Surrogate-model predictions

crystal	symmetry	system	theory	remark	transition level above valence band (+2/+1) [eV]
α-Al2O3	R-3c	B on Al's site next to a vacancy of Al	estimated HSE	shallow levels aren't counted	0.75